Estimated by a model fitted to DFT

crystal  space group  system  functional  remark  result
wurtzite GaN  -  As_Ga-Sb_Ga pair  ML-HSE06  -  binding energy of the +4 complex -1.72 eV
2H-MoS2  -  nearest-neighbor pair of a N_S substitution and gallium at a sulfur site  ML-HSE06  -  binding energy (attraction positive) for Ga_S(+1) + N_S(-1) → Ga_S–N_S(0) 1.14 eV
tetragonal SrTiO3  I4/mcm  F_O substitution beside an Ag_Sr substitution  ML-HSE06  -  energy lowering upon pairing, Ag_Sr(0) + F_O(+1) → Ag_Sr–F_O(+1) 0.04 eV
GaAs  -  interstitial S atoms with charge +2, zinc-blende  estimated r2SCAN  -  migration energy 1.1 eV
wurtzite AlN  -  O at a site normally held by N paired with O on the N sublattice at nearest-neighbour distance  ML-estimated HSE06  -  binding energy with pair and constituents neutral 1.51 eV
GeO2  P42/mnm  Se migration by the interstitial mechanism, rutile, charge -2  ML-predicted r2SCAN  -  long-range migration barrier 1.08 eV
CoSi2  Fm-3m  Pt on the Si site paired with a Si vacancy, fluorite-type  ML-r2SCAN  -  diffusion barrier 2.02 eV
Ru  P63/mmc  W_Ru with a neighbouring V_Ru, hcp  ML-predicted r2SCAN  -  migration barrier 2.49 eV
ZnTe  -  Hf_i^+4, zinc-blende  surrogate HSE06  -  hopping barrier for long-range diffusion 1.67 eV
cuprite (Cu2O)  -  substitutional Cd on the Cu sublattice paired with a H_i interstitial  estimated HSE06  shallow levels aren't counted  energy of the +1/0 transition below the conduction band bottom 1.29 eV
Al2O3  -  mobile interstitial W [0], θ-phase  ML-estimated HSE06  -  migration energy 0.84 eV
ZnSe  F-43m  interstitial Br atoms, q = +1, zinc-blende  ML-r2SCAN  -  energy barrier for diffusion (excluding formation) 0.76 eV
SnO2  P42/mnm  interstitial Te atom in charge state +6, rutile  ML-predicted r2SCAN  -  activation energy for migration 1.94 eV
anatase TiO2  -  Ge_Ti-Y_Ti pair  ML-predicted HSE06  -  reaction energy gain for Ge_Ti(0) + Y_Ti(0) → Ge_Ti–Y_Ti(0) 0.14 eV
β-Ga2O3  -  nearest-neighbor pair of a Zn_Ga substitution and an In_Ga substitution  ML-estimated HSE06  shallow levels aren't counted  transition level above valence band (+1/0) 0.65 eV
zinc-blende BAs  -  In-on-B substitution immediately neighbouring an extra Mn atom between lattice sites  ML-HSE06  -  binding energy (positive if they attract) (between neutral defects) 0.07 eV
silicon  -  F on Si's site next to Fe on Si's site  estimated HSE06  shallow levels aren't counted  +1/0 level relative to the VBM 0.65 eV
ZnO  P63mc  Co migration by the interstitial mechanism, wurtzite, charge +3  ML-r2SCAN  -  kinetic barrier to long-range diffusion 1.1 eV
bixbyite Sc2O3  -  0 state of S on interstitial sites  surrogate r2SCAN  -  rate-limiting migration barrier 1.46 eV
hexagonal La2O3  -  B on the La site paired with an extra, interstitial Be atom  ML-predicted HSE06  -  binding energy (positive if they attract) (B_La(0) + Be_i(0) → B_La–Be_i(0)) 1.34 eV
cubic ZnS  -  Na_Zn-Ta_Zn complex  ML-HSE06  -  binding energy (positive if they attract) (Na_Zn(-1) + Ta_Zn(+1) → Na_Zn–Ta_Zn(0)) 0.51 eV
HfSiO4  I41/amd  nearest-neighbor pair of a Mn_Hf substitution and B at a Hf site  ML-predicted HSE06  shallow levels aren't counted  (+2/+1) level measured from the valence band maximum 0.3 eV
zircon, ZrSiO4  -  complex of the Li_i defect and N occupying one O site at nearest-neighbour separation  ML-HSE06  shallow levels aren't counted  position of the 0/-2 level above the VBM 6.24 eV
4H-SiC  -  vanadium substitutional on carbon paired with a fluorine substitutional on carbon  ML-predicted DFT-HSE06  -  pairing energy (positive if bound) for F(C)^{+} + vanadium(C)^{0} → (F(C)-vanadium(C))^{+} 1.3 eV